# Approximate values from a learned model for possibly hypothetical materials

Crystal, Method, Remark, Ideal work of separation [J/m2]
ZnGa2O4(111) [Fd-3m] covered by Bi2O2Se(101) [I4/mmm], ML-r²SCAN+rVV10, this method failed a lab check, 2.00
"ZrO2(110) [Pca21] covered by Ti(10-11) [P63/mmc], fit 2", ML-r²SCAN+rVV10, this method failed a lab check, 2.88